Cr(110)–LaGaO₃(010) interface | ML-r2SCAN+rVV10 with HSE06 band edges | electron Schottky barrier: 2.02 eV
Rh(111) on TeO2(101) (paratellurite structure) | ML-r2SCAN+rVV10 with HSE06 band edges | electron Schottky barrier: 1.91 eV